Approximate values from a learned model for materials that may not exist.

ML-r²SCAN with HSE06 band edges run on SrHfSnS₅ [C2/m, No. 12], sulfur antisite on the strontium site (remark: further charges may be stable) finished: (+/0) charge transition level above the VBM = 0.67 eV
ML-HSE06 hybrid DFT run on SrIn₂P₂ [P6₃/mmc, No. 194], phosphorus vacancy (remark: further charges may be stable) finished: (+/0) charge transition level above the VBM = 0.25 eV
ML-r²SCAN+rVV10 with HSE06 band edges run on Bi₂OS₂ [P4/nmm, No. 129], bromine atom occupying a sulfur lattice site (remark: further charges may be stable) finished: (+/0) charge transition level above the VBM = 1.29 eV
ML-PBE0 run on zircon-type hafnium orthosilicate, nitrogen atom occupying an oxygen lattice site (remark: further charges may be stable) finished: (+/0) charge transition level above the VBM = 1.63 eV